Estimated by a model fitted to DFT

Compound & Space group & System & Method & Result \\
\hline
gallium mononitride & - & Re–La complex (ReGa–LaGa) & surrogate hybrid DFT (HSE06) & binding energy (positive if they attract) (La_Ga(0) + Re_Ga(+2) → La_Ga–Re_Ga(+2)) 0.3 eV \\
low quartz (silicon(IV) oxide) & - & Cr–Ag complex ($\mathrm{Cr_{i}}$–$\mathrm{Ag_{Si}}$) & ML-predicted hybrid DFT (HSE06) & binding energy (positive if they attract) (Ag_Si(-1) + Cr_i(+1) → Ag_Si–Cr_i(0)) 4.03 eV \\
theta-aluminum(III) oxide & - & F–C complex ($\mathrm{F_{i}}$–$\mathrm{C_{O}}$) & ML-predicted hybrid DFT (HSE06) & binding energy (positive if they attract) (C_O(+1) + F_i(-1) → C_O–F_i(0)) 2.24 eV \\
ceria (CeO2) & Fm-3m & Zr on Ce's site next to interstitial H & ML-hybrid DFT (HSE06) & binding energy (positive if they attract) (Zr_Ce(0) + H_i(0) → Zr_Ce–H_i(0)) 0.35 eV \\
beta-gallium sesquioxide & - & Li–As complex (LiGa–AsGa) & surrogate hybrid DFT (HSE06) & binding energy (positive if they attract) (Fermi level at the host's own trapped hole's level) -0.12 eV \\
monoclinic hafnium(IV) oxide & No. 14 & Co–N complex ($\mathrm{Co_{i}}$–$\mathrm{N_{O}}$) & surrogate hybrid DFT (HSE06) & binding energy (positive if they attract) (between neutral defects) 3.14 eV \\
gallium monoarsenide & - & Ni–Mg complex ($\mathrm{Ni_{i}}$–$\mathrm{Mg_{Ga}}$) & surrogate hybrid DFT (HSE06) & binding energy (positive if they attract) (between neutral defects) 0.77 eV \\
indium gallium zinc oxide & No. 10 & Hf–Fe complex (HfGa–FeGa), ordered arrangement of the alloy atoms & ML-hybrid DFT (HSE06) & binding energy (positive if they attract) (Fe_Ga(0) + Hf_Ga(+1) → Fe_Ga–Hf_Ga(+1)) 0.13 eV \\
monoclinic zirconium(IV) oxide & No. 14 & F–S complex ($\mathrm{F_{i}}$–$\mathrm{S_{O}}$) & ML-predicted hybrid DFT (HSE06) & binding energy (positive if they attract) (S_O(+4) + F_i(-1) → S_O–F_i(+3)) 2.21 eV \\
aluminium nitride & - & Sn–As complex (SnAl–AsN) & ML-hybrid DFT (HSE06) & binding energy (positive if they attract) (As_N(+2) + Sn_Al(+1) → As_N–Sn_Al(+3)) -0.9 eV \\
zinc-blende boron nitride & - & K–K complex ($\mathrm{K_{i}}$–$\mathrm{K_{i}}$) & ML-predicted hybrid DFT (HSE06) & binding energy (positive if they attract) (Fermi level at the conduction band's bottom) 0.16 eV \\
zinc monoxide & - & vacancy–P complex (VZn–PZn) & estimated hybrid DFT (HSE06) & binding energy (positive if they attract) (P_Zn(+3) + v_Zn(-1) → P_Zn–v_Zn(+2)) 2.24 eV \\
hexagonal lanthanum sesquioxide & No. 164 & Fe–Ca complex (FeLa–CaLa) & ML-estimated hybrid DFT (HSE06) & binding energy (positive if they attract) (Ca_La(-1) + Fe_La(-1) → Ca_La–Fe_La(-2)) 0.02 eV \\
beta-carborundum & - & Sn–Cl complex (SnSi–ClC) & estimated hybrid DFT (HSE06) & binding energy (positive if they attract) (Fermi level at mid-gap) -0.02 eV \\
hafnium zirconate & No. 7 & S–Li complex (SO–LiHf), ordered arrangement of the alloy atoms & ML-hybrid DFT (HSE06) & binding energy (positive if they attract) (Fermi level at the conduction band's bottom) 0.78 eV \\
bixbyite diindium trioxide & No. 206 & S–C complex (SO–CIn) & estimated hybrid DFT (HSE06) & binding energy (positive if they attract) (C_In(+1) + S_O(+6) → C_In–S_O(+7)) 0.98 eV \\
germanium & - & Sn–Pd complex (SnGe–PdGe) & estimated hybrid DFT (HSE06) & binding energy (positive if they attract) (Fermi level at the valence band's top) 0.16 eV \\
2H-tungsten(IV) selenide & - & Ti–Sc complex (TiW–ScW) & surrogate hybrid DFT (HSE06) & binding energy (positive if they attract) (Sc_W(+1) + Ti_W(0) → Sc_W–Ti_W(+1)) 0.64 eV \\
sinoite (disilicon dinitride oxide) & - & Fe–C complex ($\mathrm{Fe_{i}}$–$\mathrm{C_{N}}$) & surrogate hybrid DFT (HSE06) & binding energy (positive if they attract) (C_N(0) + Fe_i(+2) → C_N–Fe_i(+2)) 0.75 eV \\
elemental silicon & - & Mn–Cu complex ($\mathrm{Mn_{i}}$–$\mathrm{Cu_{i}}$) & ML-estimated hybrid DFT (HSE06) & binding energy (positive if they attract) (Cu_i(0) + Mn_i(0) → Cu_i–Mn_i(0)) 0.87 eV \\
magnesium monoxide & - & C–N complex ($\mathrm{C_{i}}$–$\mathrm{N_{O}}$) & estimated hybrid DFT (HSE06) & binding energy (positive if they attract) (N_O(-1) + C_i(-2) → N_O–C_i(-3)) -0.56 eV \\
molybdenite (moly disulfide) & No. 194 & Te–La complex (TeS–LaMo) & ML-hybrid DFT (HSE06) & binding energy (positive if they attract) (La_Mo(+1) + Te_S(0) → La_Mo–Te_S(+1)) 0.42 eV \\
zinc-blende SiGe & F-43m & B on Si's site next to P on Ge's site, an ordered alloy & ML-estimated hybrid DFT (HSE06) & binding energy (positive if they attract) (between neutral defects) 1.4 eV \\